Estimates for ideal, clean interfaces

ML-r²SCAN+rVV10 predicts that Ti<sub>3</sub>B<sub>4</sub> (001) covered by trivanadium silicide (110) has an ideal work of separation (W<sub>sep</sub>) of 4.5 J/m².
ML-r²SCAN+rVV10 predicts that FeNi<sub>3</sub> (111) covered by niobium arsenide (001) has an ideal work of separation (W<sub>sep</sub>) of 4.6 J/m².
ML-r²SCAN+rVV10 predicts that ε-GaSe (0001) covered by trinickel silicide (111) (remark: this method failed a lab check: work of separation) has an ideal work of separation (W<sub>sep</sub>) of 0.7 J/m².
ML-r²SCAN+rVV10 gives SnF<sub>3</sub> (100) covered by magnesium antimonide (10-11) an ideal work of separation (W<sub>sep</sub>) of 0.6 J/m².
ML-r²SCAN+rVV10 predicts that Fm-3m Ag(111) on Cmcm ZrSi2(021) has an ideal work of separation (W<sub>sep</sub>) of 2 J/m².
ML-r²SCAN+rVV10 gives I4/mmm In(001) on P3221 SiO2(01-11) (remark: this method failed a lab check: work of separation) an ideal work of separation (W<sub>sep</sub>) of 1 J/m².
ML-r²SCAN+rVV10 predicts that selenium (10-10) covered by NbGa<sub>3</sub> (101) (remark: this method failed a lab check: work of separation) has an ideal work of separation (W<sub>sep</sub>) of 1.9 J/m².
ML-r²SCAN+rVV10 predicts that P4/mmm TiAl(001) on I4/mcm CsN3(110) (remark: this method failed a lab check: work of separation) has an ideal work of separation (W<sub>sep</sub>) of 0.3 J/m².
ML-r²SCAN+rVV10 gives gallium(II) sulfide (0001) covered by KSmS<sub>2</sub> (0001) an ideal work of separation (W<sub>sep</sub>) of 0.2 J/m².
ML-r²SCAN+rVV10 gives nickel antimonide (10-10) covered by CoPt (001) an ideal work of separation (W<sub>sep</sub>) of 2.6 J/m².
ML-r²SCAN+rVV10 predicts that an aluminum (111) coating on strontium molybdate (112) (scheelite structure) (remark: this method failed a lab check: a work of adhesion's change between two substrates) has a separation work of 0.7 J/m².
ML-r²SCAN+rVV10 gives zinc selenide (110) covered by LaRh<sub>2</sub> (110) (remark: this method failed a lab check: work of separation) an ideal work of separation (W<sub>sep</sub>) of 1.7 J/m².
ML-r²SCAN+rVV10 predicts that cadmium (0001) covered by PaIr<sub>3</sub> (100) has an ideal work of separation (W<sub>sep</sub>) of 3.1 J/m².
ML-r²SCAN+rVV10 gives P-3m1 Ta2C(10-10) on R-3c AlF3(01-12) (remark: this method failed a lab check: work of separation) an ideal work of separation (W<sub>sep</sub>) of 1.3 J/m².
ML-r²SCAN+rVV10 predicts that cobalt disilicide (110) covered by dysprosium (10-10) has an ideal work of separation (W<sub>sep</sub>) of 3.8 J/m².
ML-r²SCAN+rVV10 predicts that Hf<sub>3</sub>AlN (010) covered by ruthenium (10-10) has an ideal work of separation (W<sub>sep</sub>) of 5.3 J/m².
ML-r²SCAN+rVV10 gives Ca<sub>3</sub>Ti<sub>2</sub>O<sub>7</sub> (100) covered by iron diphosphide (101) an ideal work of separation (W<sub>sep</sub>) of 1.2 J/m².
ML-r²SCAN+rVV10 gives indium phosphide (100) covered by dititanium carbide (100) (remark: this method failed a lab check: work of separation) an ideal work of separation (W<sub>sep</sub>) of 3.1 J/m².
ML-r²SCAN+rVV10 predicts that an iridium (001) coating on iridium oxide (100) (rutile structure) (remark: this method has passed no lab check, and failed one on pairs that react) has a separation work of 3.5 J/m².
ML-r²SCAN+rVV10 predicts that FeNi (001) covered by LaRh<sub>2</sub> (100) has an ideal work of separation (W<sub>sep</sub>) of 3.5 J/m².
ML-r²SCAN+rVV10 predicts that platinum(II) sulfide (110) covered by beryllium (0001) (remark: this method failed a lab check: work of separation) has an ideal work of separation (W<sub>sep</sub>) of 2.2 J/m².
ML-r²SCAN+rVV10 predicts that aluminum phosphate (0001) covered by ScRh<sub>3</sub> (111) (remark: this method failed a lab check: work of separation) has an ideal work of separation (W<sub>sep</sub>) of 1.9 J/m².
ML-r²SCAN+rVV10 predicts that AlB2-type yttrium disilicide (10-10) covered by ThNi<sub>2</sub> (0001) has an ideal work of separation (W<sub>sep</sub>) of 4.3 J/m².
ML-r²SCAN+rVV10 gives a tungsten (110) coating on yttrium hexaboride (111) (calcium hexaboride structure) (remark: this method has passed no lab check, and failed one on pairs that react) a separation work of 3.8 J/m².